Values estimated by a neural network for known or invented materials (not simulated directly)

ML-HSE06 + SOC predicts that In0.125Ga0.875As0.1875Sb0.8125/In0.3125Al0.6875As0.5625Sb0.4375 on GaAs(110) (remark: this method failed a lab check) has a hole barrier from the first layer into the second of 0.62 eV.
ML-HSE06 + SOC gives In0.1875Ga0.8125P/AlAs on Zn0.125Cd0.875Se(001) (remark: this method failed a lab check) a hole barrier from the first layer into the second of 0.27 eV.
ML-HSE06 + SOC gives In0.625Al0.375As0.625Sb0.375/MgSe0.875Te0.125 on Zn0.0625Cd0.9375Te(001) (remark: this method failed a lab check) a hole barrier from the first layer into the second of 1.45 eV.
ML-HSE06 + SOC gives the CdS/In$_{0.5625}$Ga$_{0.4375}$As$_{0.9375}$Sb$_{0.0625}$ heterojunction on AlAs$_{0.375}$Sb$_{0.625}$(001) (remark: this method failed a lab check) a hole barrier from the first layer into the second of -1.40 eV.
ML-HSE06 + SOC gives the Al$_{0.25}$In$_{0.75}$P/In$_{0.0625}$Al$_{0.875}$Ga$_{0.0625}$As heterojunction on AlAs(001) (remark: this method failed a lab check) a hole barrier from the first layer into the second of -0.08 eV.
ML-HSE06 + SOC gives the Ga$_{0.3125}$In$_{0.6875}$P/GaAs heterojunction on GaSb(110) (remark: this method failed a lab check) a hole barrier from the first layer into the second of -0.41 eV.
ML-HSE06 + SOC predicts that the GaAs$_{0.125}$P$_{0.625}$Sb$_{0.25}$/Ga$_{0.5}$Al$_{0.5}$As heterojunction on GaAs(001) (remark: this method failed a lab check) has a hole barrier from the first layer into the second of 0.39 eV.
ML-HSE06 + SOC predicts that the Zn$_{0.375}$Hg$_{0.625}$Se/Cd$_{0.9375}$Zn$_{0.0625}$Se heterojunction on ZnTe(001) (remark: this method failed a lab check) has a hole barrier from the first layer into the second of 0.38 eV.
ML-HSE06 + SOC predicts that HgSe0.875S0.125/In0.25Al0.0625Ga0.6875As on GaSb(110) (remark: this method failed a lab check) has a hole barrier from the first layer into the second of -0.29 eV.
ML-HSE06 + SOC predicts that the In$_{0.8125}$Al$_{0.1875}$As$_{0.1875}$P$_{0.8125}$/InP$_{0.6875}$As$_{0.3125}$ heterojunction on GaSb(001) (remark: this method failed a lab check) has a hole barrier from the first layer into the second of -0.05 eV.
ML-HSE06 + SOC gives the GaSb/In$_{0.6875}$Al$_{0.3125}$As$_{0.875}$P$_{0.125}$ heterojunction on InP(001) (remark: this method failed a lab check) a hole barrier from the first layer into the second of 1.03 eV.
ML-HSE06 + SOC gives the Ga$_{0.3125}$In$_{0.6875}$As/Zn$_{0.75}$Mg$_{0.25}$S$_{0.3125}$Te$_{0.6875}$ heterojunction on GaAs(001) (remark: this method failed a lab check) a hole barrier from the first layer into the second of 0.36 eV.
ML-HSE06 + SOC predicts that the GaSb$_{0.4375}$As$_{0.5625}$/Ge$_{0.5}$Si$_{0.5}$ heterojunction on Si$_{0.5}$Ge$_{0.5}$(110) (remark: this method failed a lab check) has a hole barrier from the first layer into the second of 0.52 eV.
ML-HSE06 + SOC predicts that the Ga$_{0.6875}$Al$_{0.3125}$As/GaP$_{0.9375}$As$_{0.0625}$ heterojunction on GaAs(001) (remark: this method failed a lab check) has a hole barrier from the first layer into the second of 0.08 eV.
ML-HSE06 + SOC gives the AlSb$_{0.6875}$As$_{0.3125}$/InSb$_{0.125}$As$_{0.875}$ heterojunction on GaSb(110) (remark: this method failed a lab check) a hole barrier from the first layer into the second of -0.05 eV.
ML-HSE06 + SOC predicts that the InP$_{0.8125}$As$_{0.1875}$/In$_{0.625}$Al$_{0.125}$Ga$_{0.25}$As heterojunction on AlAs(001) (remark: this method failed a lab check) has a hole barrier from the first layer into the second of -0.30 eV.
ML-HSE06 + SOC gives the Al$_{0.75}$In$_{0.25}$Sb/Ga$_{0.3125}$Al$_{0.6875}$Sb heterojunction on AlSb(001) (remark: this method failed a lab check) a hole barrier from the first layer into the second of 0.03 eV.
ML-HSE06 + SOC gives the Ga$_{0.8125}$In$_{0.1875}$As/Ga$_{0.875}$Al$_{0.125}$P heterojunction on AlAs$_{0.5}$P$_{0.5}$(001) (remark: this method failed a lab check) a hole barrier from the first layer into the second of 0.63 eV.
ML-HSE06 + SOC gives AlP0.0625Sb0.9375/In0.25Ga0.75As0.5Sb0.5 on In0.625Al0.375As(001) (remark: this method failed a lab check) a hole barrier from the first layer into the second of -0.13 eV.
ML-HSE06 + SOC predicts that the In$_{0.375}$Al$_{0.5625}$Ga$_{0.0625}$As$_{0.25}$Sb$_{0.75}$/InP$_{0.5}$As$_{0.5}$ heterojunction on AlSb(110) (remark: this method failed a lab check) has a hole barrier from the first layer into the second of 0.36 eV.
ML-HSE06 + SOC predicts that the Mg$_{0.375}$Zn$_{0.625}$Te/Al$_{0.8125}$Ga$_{0.1875}$Sb heterojunction on In$_{0.25}$Al$_{0.75}$Sb(001) (remark: this method failed a lab check) has a hole barrier from the first layer into the second of -0.74 eV.
ML-HSE06 + SOC predicts that the AlAs/Hg$_{0.375}$Mg$_{0.625}$S$_{0.4375}$Se$_{0.5625}$ heterojunction on InP(001) (remark: this method failed a lab check) has a hole barrier from the first layer into the second of 0.88 eV.
ML-HSE06 + SOC gives the Cd$_{0.3125}$Zn$_{0.6875}$Se/In$_{0.125}$Al$_{0.3125}$Ga$_{0.5625}$As$_{0.6875}$P$_{0.3125}$ heterojunction on In$_{0.375}$Ga$_{0.625}$As(001) (remark: this method failed a lab check) a hole barrier from the first layer into the second of -0.70 eV.
ML-HSE06 + SOC gives the Al$_{0.0625}$In$_{0.9375}$P/Al$_{0.5}$In$_{0.5}$As heterojunction on InP(001) (remark: this method failed a lab check) a hole barrier from the first layer into the second of -0.20 eV.
ML-HSE06 + SOC gives the AlP$_{0.5625}$As$_{0.4375}$/Al$_{0.1875}$Ga$_{0.8125}$As$_{0.5625}$Sb$_{0.4375}$ heterojunction on GaAs$_{0.625}$Sb$_{0.375}$(001) (remark: this method failed a lab check) a hole barrier from the first layer into the second of -0.92 eV.
ML-HSE06 + SOC gives the GaP$_{0.5625}$As$_{0.4375}$/GaAs heterojunction on In$_{0.125}$Al$_{0.875}$As(001) (remark: this method failed a lab check) a hole barrier from the first layer into the second of -0.13 eV.
ML-HSE06 + SOC gives the In$_{0.875}$Al$_{0.125}$As$_{0.5625}$P$_{0.4375}$/In$_{0.0625}$Ga$_{0.9375}$As$_{0.875}$Sb$_{0.125}$ heterojunction on GaAs$_{0.25}$Sb$_{0.75}$(001) (remark: this method failed a lab check) a hole barrier from the first layer into the second of -0.51 eV.
ML-HSE06 + SOC gives the Cd$_{0.75}$Hg$_{0.25}$Se/Ga$_{0.9375}$In$_{0.0625}$Sb heterojunction on GaSb(001) (remark: this method failed a lab check) a hole barrier from the first layer into the second of -1.18 eV.
ML-HSE06 + SOC predicts that the Al$_{0.5}$Ga$_{0.5}$As$_{0.5625}$Sb$_{0.4375}$/Ge heterojunction on GaAs(110) (remark: this method failed a lab check) has a hole barrier from the first layer into the second of -0.26 eV.
ML-HSE06 + SOC gives the GaSb/In$_{0.0625}$Al$_{0.5625}$Ga$_{0.375}$Sb heterojunction on InP(001) (remark: this method failed a lab check) a hole barrier from the first layer into the second of 0.23 eV.
ML-HSE06 + SOC gives the Ga$_{0.5625}$In$_{0.4375}$Sb/In$_{0.4375}$Al$_{0.375}$Ga$_{0.1875}$As heterojunction on In$_{0.125}$Ga$_{0.875}$Sb(001) (remark: this method failed a lab check) a hole barrier from the first layer into the second of 0.64 eV.
ML-HSE06 + SOC gives the In$_{0.125}$Al$_{0.875}$As$_{0.75}$P$_{0.25}$/Al$_{0.625}$Ga$_{0.375}$As$_{0.375}$P$_{0.625}$ heterojunction on AlAs(001) (remark: this method failed a lab check) a hole barrier from the first layer into the second of -0.05 eV.